Q: What does ML-r²SCAN+rVV10 with HSE06 band edges give for PdSe₂(001) on SnO₂(100)?
A: The valence-band offset (PdSe₂ minus SnO₂) is 3.11 eV.

Task: estimate the ML-r²SCANh result for MgNaRbP₂O₇ (space group #33) (remark: without LO-TO splitting).
Answer: highest Γ-point phonon frequency 1227 cm^-1

Q: What does ML-r²SCAN+rVV10 with HSE06 band edges give for the Ta₃N₅(110)/Tl(0001) interface?
A: The ΦBn is 0.27 eV.

Q: What does ML-DFT-r2SCAN give for a stack with a mixed oxide of gallium (75%) and thallium (25%) between amorphous SiO₂ and amorphous HfO₂ (remark: a learned potential made the glass; this method failed a lab check; the HfO2 is largely crystalline)?
A: The Vth shift is -0.350 V.

Task: estimate the ML-r²SCAN+rVV10 result for Mg₂Be₂Cd₉As₂Se₁₀ (space group #137).
Answer: estimated band-gap energy 1.19 eV

Q: What does ML-DFT-HSE06 give for OsAuMg₂O₆ (space group #10)?
A: The electronic part of the relative permittivity (εel) is 6.01.

Task: estimate the ML-DFT-HSE06 result for the Mn₂CaSi₂O₇(114) surface (space group #2) (from the bulk band edges).
Answer: IP 6.27 eV

Q: What does ML-DFT-r2SCAN give for K4Ti3Bi8Se17 (space group C2/m)?
A: The estimated band-gap energy is 0.28 eV.

Q: What does an ML model of the study of adsorption in HSE06+D4 (starting from r²SCAN's structures) give for the ordered Pt₂Ga₀.₅In₀.₅(001) surface (space group #38)?
A: The sulfur adsorption energy E_ads at the HSE06-D4 level is -1.25 eV.

Q: What does ML-r²SCAN+rVV10 with HSE06 band edges give for the LaScO₃(010)/Cr(110) interface?
A: The ΦBn is 2.22 eV.

Task: estimate the ML-r²SCAN+rVV10 result for amorphous Nb–Si–Ti–O (14.8 at.% Nb, 9.6 at.% Si, 6.5 at.% Ti and 69.1 at.% O) (remark: a learned potential made the glass).
Answer: density 3.53 g/cc

Task: estimate the ML-DFT-r2SCAN result for amorphous FeYSi (atomic ratio Fe:Y:Si = 58:28:14) (remark: a learned potential made the glass; the modulus is about 15% above a fully relaxed glass's).
Answer: Young's modulus 84 GPa

Task: estimate the ML-DFT-r2SCAN result for ScLiSe₂ (space group #122).
Answer: electronic part of the relative permittivity (εel) 4.58

Task: estimate the ML-DFT-r2SCAN result for the a-ZrO₂–largely disordered PbZn interface (remark: a learned potential made the glass).
Answer: ideal work of separation with unrelaxed surfaces 0.49 J m⁻²

Q: What does ML-r²SCAN+rVV10 with HSE06 band edges give for the Sc₂O₃(110)/In(101) interface?
A: The ΦBn is 1.93 eV.

Task: estimate the ML-DFT-r2SCAN result for Ni3PtZn4 (space group I4/mmm).
Answer: intrinsic resistivity at 300 K 4.14 micro-ohm cm

Q: What does ML-r²SCAN with HSE06 band edges give for YGa2 on Si(001), with segregated Zr (remark: this method failed a lab check)?
A: The ΦBn is 0.22 eV.

Task: estimate the ML-DFT (LDA) result for the Cu₃La₂Ge(131) surface (space group #69).
Answer: specific surface energy 1.17 J m⁻²

Q: What does ML-DFT-r2SCAN give for BaEr₃O (space group #221)?
A: The shear elastic modulus is 31.5 GPa.

Q: What does ML-r²SCAN+rVV10 with HSE06 band edges give for Fm-3m GeTe(110) on I-42d CuGaS2(110)?
A: The valence-band offset (GeTe minus CuGaS₂) is 0.91 eV.

Task: estimate the ML-DFT-r2SCAN result for In₂Rh₃S₂ (space group #38).
Answer: plasma frequency 2.76 eV

Q: What does ML-r²SCAN+rVV10 give for WO₇N₂ (space group #44)?
A: The enthalpy of formation is -0.94 eV atom⁻¹.

Q: What does ML-DFT-r2SCAN give for AlAgLa (space group #12)?
A: The plasma frequency is 3.21 eV.

Task: estimate the ML-r²SCAN+rVV10 result for La3SbS6 (space group Cmc21) (at 300 K).
Answer: lattice thermal conductivity κ_pure of isotopically pure material 1.19 W/mK

Task: estimate the ML-r²SCAN+rVV10 result for Bi₁₃Ag₃Li₂₆Fr₁₀ (space group #157).
Answer: estimated band-gap energy 0.47 eV

Task: estimate the ML-HSE06 with spin–orbit coupling result for an InGaP (56.25% In)/Al₀.₉₃₇₅Ga₀.₀₆₂₅As₀.₆₈₇₅P₀.₃₁₂₅ heterostructure grown on GaAs(001) (remark: this method failed a lab check).
Answer: conduction-band offset (Al₀.₉₃₇₅Ga₀.₀₆₂₅As₀.₆₈₇₅P₀.₃₁₂₅ minus In₀.₅₆₂₅Ga₀.₄₃₇₅P) -0.10 eV

Task: estimate the ML-r²SCAN+rVV10 result for Va(Th)⁰ in ThLaSbTe (space group #160) (Th-rich).
Answer: E_f 1.78 eV

Task: estimate the ML-PBEsol with spin–orbit coupling result for Y₇Te₂Se₆ (space group #69).
Answer: intrinsic resistivity at 300 K 38.5 micro-ohm cm

Task: estimate the ML-r²SCAN+rVV10 result for I4/mmm ZrH2(101) on Fm-3m LaSe(100) (remark: this method failed a lab check).
Answer: W_sep 1.17 J m⁻²

Q: What does ML-r²SCAN+rVV10 give for amorphous Si57Y34Fe9 oxide (remark: a learned potential made the glass)?
A: The density is 3.61 g/cc.

Task: estimate the ML-r²SCAN with HSE06 band edges result for a Mo₃P/CdZnTe₂(110) Schottky junction (remark: this method failed a lab check).
Answer: ΦBn 0.58 eV

Task: estimate the ML-DFT-r2SCAN result for amorphous SiO2/HfO2 with an oxide layer of 75% Ge and 25% Yb (remark: a learned potential made the glass; this method failed a lab check; the HfO2 is largely crystalline).
Answer: Vth shift -0.090 V